Estimated by a model fitted to DFT

We ran ML-predicted r²SCAN+rVV10 on Ag (001) deposited on Pd$_2$Si (0001) (remark: this method has passed no lab check, and failed one on pairs that react) and found that its W$_{sep}$ is 2.3 J/m². We ran ML-predicted r²SCAN+rVV10 on Mg (0001) deposited on Ca-terminated CaZrO$_3$ (010) (remark: this method failed a lab check: a work of adhesion's change between two substrates) and found that its W$_{sep}$ is 0.9 J/m².